ML estimates for real and hypothetical materials (not first-principles results)

Task: estimate the ML-DFT (r2SCAN) result for Na9W3SbS16 [P-4].
Answer: estimated band gap 1.92 eV

Task: estimate the ML-DFT (r2SCAN) result for TiMn3RuP4 [P-1].
Answer: estimated band gap 0.00 eV

Q: What does ML-DFT (r2SCAN) give for Sr2ZrAu4Zn3 [P-4m2]?
A: The estimated band gap is 0.00 eV.

Task: estimate the ML-DFT (r2SCAN) result for Na8USi4Te3O24 [I4mm].
Answer: estimated band gap 2.20 eV

Task: estimate the ML-DFT (r2SCAN) result for La6Ti3Mo2Br2O20 [Cc].
Answer: estimated band gap 2.15 eV

Q: What does ML-r2SCAN+rVV10 give for RbCuCl2 [R-3m]?
A: The estimated band gap is 3.38 eV.

Q: What does ML-DFT (r2SCAN) give for TbHoSc2O6 [C2] (remark: 4f levels left out)?
A: The estimated band gap is 4.69 eV.

Task: estimate the ML-DFT (r2SCAN) result for SrCuV2O7 [P2_12_12_1].
Answer: estimated band gap 1.37 eV

Task: estimate the ML-r2SCAN+U result for K2SrV2(PO4)4 [C2/m].
Answer: estimated band gap 1.41 eV

Task: estimate the ML-DFT (r2SCAN) result for Cu2HfO5 [P-1].
Answer: estimated band gap 0.29 eV

Q: What does ML-DFT (r2SCAN) give for Mg4Se3S [I-42m]?
A: The estimated band gap is 3.47 eV.

Task: estimate the ML-DFT (r2SCAN) result for SrSnO2 [Pmmn].
Answer: estimated band gap 1.15 eV